Estimates for ideal, clean interfaces

{"formula": "Au(111)/Y-ended YB2(11−21) (aluminium diboride type)", "xc": "surrogate r2SCAN+rVV10", "remark": "this method has passed no lab check, and failed one on pairs that react", "ideal work of separation [J m⁻²]": 2.63}
{"formula": "NbSb2(20-1) [C2/m] on a V2GaC(0001) [P63/mmc] substrate", "xc": "surrogate r2SCAN+rVV10", "ideal work of separation [J m⁻²]": 3.42}